Neural-network predictions for possibly hypothetical materials

crystal; space group; theory; minimum unscreened plasma frequency [eV]
intermetallic Ho4Th9BiPb; P-1, triclinic; ML-r²SCAN; 1.97
intermetallic BaNiCu6; P4/mmm, tetragonal; ML-r²SCAN; 3.56
Cd6S5F; C2/m, monoclinic; ML-r²SCAN+rVV10; 2.19
intermetallic Y3Ag4Zn2; Amm2, orthorhombic; ML-r²SCAN; 3.32